Estimated by a model fitted to DFT

ferroelectric orthorhombic HfO2, silicon substituting for hafnium next to interstitial nitrogen by ML-estimated HSE06 (remark: shallow levels aren't counted) -> location of ε(-1/-3) above the valence band edge 5.29 eV